Machine-learning estimates, not calculations

{"formula": "cubic YPt3 (110)/tetragonal FePt (100) stack", "xc": "ML-r2SCAN+rVV10", "work of separation [J/m²]": 4.07}